Machine-learning estimates for materials that may not exist.

Crystal; Method; Remark; Predicted E_Tauc [eV]
melt-quenched amorphous Ta2O5-TiO2-Nb2O5 (molar ratio 63.2:24.6:12.3); ML-r²SCAN with HSE06's shift; "a learned potential made the glass; this method failed a lab check"; 4.38
melt-quenched amorphous Se60Te37Sb3; ML-r²SCAN with HSE06's shift; "a learned potential made the glass; this method failed a lab check"; 0.78
melt-quenched amorphous P2O5-La2O3 (molar ratio 55:45); ML-r²SCAN with HSE06's shift; "a learned potential made the glass; this method failed a lab check"; 6.62
amorphous Ge42Ag20Se16S22; ML-r²SCAN with HSE06's shift; "a learned potential made the glass; this method failed a lab check"; 0.53
melt-quenched amorphous B2O3-Nb2O5 (molar ratio 59:41); ML-r²SCAN with HSE06's shift; "a learned potential made the glass; this method failed a lab check"; 4.46
melt-quenched amorphous SiO2-TiO2-B2O3 (molar ratio 83.9:12.4:3.6); ML-r²SCAN with HSE06's shift; "a learned potential made the glass; this method failed a lab check"; 5.17
amorphous Se57Si39Bi4 oxide; ML-r²SCAN with HSE06's shift; "a learned potential made the glass; this method failed a lab check"; 4.63
melt-quenched amorphous Se71Si18Sn11; ML-r²SCAN with HSE06's shift; "a learned potential made the glass; this method failed a lab check"; 1.42
amorphous Ga33Se37Te30; ML-r²SCAN with HSE06's shift; "a learned potential made the glass; this method failed a lab check"; 1.07
amorphous Sb31Ge21Se48; ML-r²SCAN with HSE06's shift; "a learned potential made the glass; this method failed a lab check"; 0.81
melt-quenched amorphous Te51S33Ge16; ML-r²SCAN with HSE06's shift; "a learned potential made the glass; this method failed a lab check"; 0.84
melt-quenched amorphous Al0.84B0.11Ca0.05ON0.32; ML-r²SCAN with HSE06's shift; "a learned potential made the glass; this method failed a lab check"; 4.96
melt-quenched amorphous Te42As25Al19Ge14; ML-r²SCAN with HSE06's shift; "a learned potential made the glass; this method failed a lab check"; 0.91
amorphous Ge24Te50Se26; ML-r²SCAN with HSE06's shift; "a learned potential made the glass; this method failed a lab check"; 0.85
melt-quenched amorphous Se76As18Ge6; ML-r²SCAN with HSE06's shift; "a learned potential made the glass; this method failed a lab check"; 1.60
melt-quenched amorphous Y2O3-In2O3-Al2O3-ZnO (molar ratio 58.1:23.8:8.6:9.5); ML-r²SCAN with HSE06's shift; "a learned potential made the glass; this method failed a lab check"; 3.97
amorphous Y35Ta28Zr23Sc14 oxide; ML-r²SCAN with HSE06's shift; "a learned potential made the glass; this method failed a lab check"; 5.02
melt-quenched amorphous B2O3-SiO2-ZrO2-Y2O3 (molar ratio 35.4:36.1:25:3.5); ML-r²SCAN with HSE06's shift; "a learned potential made the glass; this method failed a lab check"; 5.96
melt-quenched amorphous S49Sn32La19; ML-r²SCAN with HSE06's shift; "a learned potential made the glass; this method failed a lab check"; 1.51
amorphous Ge16Ti59Si25; ML-r²SCAN with HSE06's shift; "a learned potential made the glass; this method failed a lab check"; 2.97
amorphous Hf91Zr9 oxynitride with 41% N; ML-r²SCAN with HSE06's shift; "a learned potential made the glass; this method failed a lab check"; 3.34
melt-quenched amorphous Ta2O5-Ga2O3-TiO2 (molar ratio 53.8:17.1:29.1); ML-r²SCAN with HSE06's shift; "a learned potential made the glass; this method failed a lab check"; 4.48
melt-quenched amorphous P2O5-WO3 (molar ratio 81.8:18.2); ML-r²SCAN with HSE06's shift; "a learned potential made the glass; this method failed a lab check"; 4.79
melt-quenched amorphous Se53Ge20S17Si10; ML-r²SCAN with HSE06's shift; "a learned potential made the glass; this method failed a lab check"; 1.81